ML estimates for real and hypothetical materials (not calculations):

a stack of two TlCl2 monolayers was studied in ML-r2SCAN+rVV10 (remark: this method failed a lab check), where its work of separation equals 0.243 J/m^2. Interstitial Y in Y3Lu3Al2O12 in P4332 was studied in ML-HSE (remark: further charges may be stable), where its charge-state transition level (+1/0) referenced to the VBM equals 5.55 eV. The (10-12) surface of Mn2Fe7Si3 in P-3m1 was studied in ML-r²SCAN, where its surface energy per unit area equals 2.08 J/m^2. a Cu3Lu gate electrode on a-ZrO2 was studied in ML-r²SCAN (remark: a learned potential made the glass; this method failed a lab check), where its gate electrode EWF equals 3.69 eV. Cd3AsBr3 in Pm (carriers: both) was studied in ML-HSE06 with spin-orbit coupling where it matters, where its electron effective mass m* equals 0.211 m₀. Sr2AlSi2 in C2/m was studied in ML-r²SCAN, where its enthalpy of formation equals -0.42 eV/atom. Within an ML model of a dielectric-dependent hybrid + spin-orbit coupling, the Sr0.5Pb0.5Sn0.75Ti0.25O3–PbHfO3 heterointerface, pseudomorphic on K0.5Ag0.5TaO3(001) (remark: this method failed a lab check) is found to have a VBO (first layer relative to the second layer) of -0.08 eV. Within ML-r²SCAN, Fe4B9Ir3C2 in P4/mmm is found to have a predicted bandgap energy of 0.00 eV. Within ML-HSE, Al3K6P5 in Pc is found to have an electronic part of the relative permittivity (εel) of 5.12. Pd42Fe3Ga5V24Al6 in P4mm was studied in ML-r²SCAN, where its plasma frequency equals 2.35 eV. the LaInO3(010)/Pt(111) interface was studied in ML-r2SCAN+rVV10 with HSE06 band edges, where its Schottky barrier Φn equals 2.47 eV. Within ML-r²SCAN, the (11-21) surface of KSrP in P-62m is found to have a surface energy per unit area of 0.52 J/m^2. the In0.125Al0.875P–Si0.40625Ge0.59375 heterointerface, pseudomorphic on In0.25Ga0.75As(001) was studied in ML-HSE06 + spin-orbit coupling (remark: this method failed a lab check), where its VBO (first layer relative to the second layer) equals -1.07 eV. Within ML-r²SCAN, the (130) Ir5YB2 surface in Immm is found to have a work function of 4.75 eV. the (11-1) C3H7N11O2 surface in Cc was studied in ML-r2SCAN+rVV10, where its valence band maximum below the vacuum level equals 6.46 eV. TaMg2N3 in Cmc2_1 was studied in ML-HSE, where its electronic part of the relative permittivity (εel) equals 4.67. Within ML-r2SCAN+rVV10 with HSE06 band edges, a film of InP(100) [F-43m] on RbMnF3(100) [Pm-3m] is found to have a VBO (film relative to the substrate) of 1.30 eV. a film of SrSi6N8(100) [Imm2] on NaInS2(10-14) [R-3m] was studied in ML-r2SCAN+rVV10 with HSE06 band edges, where its VBO (film relative to the substrate) equals 0.04 eV. K0.5Ag0.5SbO3/SrZrO3 on LSAT(001) was studied in an ML model of a dielectric-dependent hybrid + spin-orbit coupling (remark: this method failed a lab check), where its CBO (second layer relative to the first layer) equals 3.82 eV. Within ML-r²SCAN, amorphous Fe69Y17Co14 (at.%) (remark: a learned potential made the glass; the modulus is about 15% above a fully relaxed glass's) is found to have an elastic modulus of 99 GPa. Within ML-r2SCAN+rVV10, the (001) surface of C6H6Cl2BaN2S2 in C2/c (from the bulk band edges) is found to have a valence band maximum below the vacuum level of 6.11 eV. Within an ML model of the study of a defect (r2SCAN, against HSE06's band edges, with one trapped carrier's self-interaction removed), an Al-for-Mg substitution in BeMg3Te4 in Pmn2_1 (remark: further charges may be stable) is found to have an E_form (mid-gap Fermi level, growth conditions favoring the defect) of 0.37 eV. Within ML-r²SCAN, NiLa2Ca in P6_3/mmc is found to have a plasma frequency of 2.37 eV. a film of SrTiO3(100) [Pm-3m] on Ar(100) [Fm-3m] was studied in ML-r2SCAN+rVV10 with HSE06 band edges, where its VBO (film relative to the substrate) equals 4.62 eV.